Approximate values from a learned model for known or invented materials (not first-principles results).

ML-HSE run on MoTiNiO6 [C2/c] finished: estimated bandgap = 3.2 eV
ML-HSE run on BeZn2Si3N6 [C2] finished: estimated bandgap = 5.0 eV
ML-HSE run on HfPdO4 [Pnma] finished: estimated bandgap = 2.4 eV
ML-HSE run on Ti3Zn4Cd2Te12 [Pm] finished: estimated bandgap = 0.6 eV